Predictions of a model fitted to DFT for possibly hypothetical materials (not first-principles results)

We ran ML-r2SCAN+rVV10 on amorphous In68Ag32 oxide (remark: a learned potential made the glass) and found that its volumetric mass density is 7.12 g/cm^3.
We ran an ML model of a learned potential on a-Sb₀.₄₆Te₀.₄₃Ga₀.₁₁ and found that its volumetric mass density is 5.92 g/cm^3.
We ran ML-DFT (r2SCAN) on K₃BiO₃ [Imma] and found that its m_e* is 2.20 m0.
When a-Al₀.₅₈Si₀.₄₂O₁.₇₁ is calculated with ML-DFT (r2SCAN) (remark: a learned potential made the glass), the formation energy is -3.02 eV/atom.
When Y2ScCrS6 [P21/c] is calculated with ML-r2SCAN+rVV10, quasi-harmonic to first order, the mean linear thermal expansion coefficient at room temperature from r2SCAN is 9.6 10⁻⁶/K.
We ran ML-r2SCAN+rVV10 on Nb₂Pd₃Se₈ [Pbam] and found that its average lattice thermal conductivity κ_L at room temperature without isotope scattering (Boltzmann transport equation, r2SCAN) is 8.9 W/m·K.
When a-Zn₀.₅₃Sn₀.₃₇Mg₀.₁O₁.₃₇ is calculated with ML-DFT (r2SCAN) (remark: a learned potential made the glass), the low-frequency dielectric constant is 14.1.
When the (210) surface plane of AgAs₁₅O₄₀ [C2] is calculated with ML-DFT (r2SCAN), the surface energy γ is 0.83 J m-2.
We ran ML-r2SCAN+U on the (110) surface plane of MnFeGe₂O₆ [C2/c] and found that its surface energy γ is 0.73 J m-2.
When a dilute Sn solute in Si [I4₁/amd] is calculated with ML-DFT (r2SCAN), the enthalpy of dissolution of the solute from its elemental form is 1.27 eV.
We ran ML-r2SCAN+rVV10 on C₇H₁₀N₆Se₈S [P-1] and found that its estimated bandgap is 1.27 eV.
When crystalline Al₃MoC₄ on an amorphous Al₂O₃ substrate, with 7 O/nm² at the interface is calculated with ML-DFT (r2SCAN) (remark: a learned potential made the glass), the unrelaxed interfacial separation energy per unit area is 2.11 J m-2.